# Output of a DFT surrogate for known or invented materials

Task: estimate the ML-r²SCAN result for I solute in hcp Co at 850 K.
Answer: free energy of solute segregation to grain boundaries -1.1 eV

Task: estimate the ML-HSE06+SOC result for the Ga0.875In0.125As–Ga0.9375Al0.0625As heterointerface, pseudomorphic on GaAs0.1875Sb0.8125(110) (remark: this method failed a lab check).
Answer: conduction-band offset (Al0.0625Ga0.9375As minus In0.125Ga0.875As) 0.1 eV

Q: What does ML-r2SCAN+rVV10 give for the (001) facet of magnesium zinc chromium telluride (Mg24Zn7CrTe32) [#111] (from the bulk band edges)?
A: The ionization potential (IP) is 5.1 eV.

Task: estimate the ML-r²SCAN result for BaCaMg2Se4O16 [R-3].
Answer: effective mass of electrons 0.6 m_e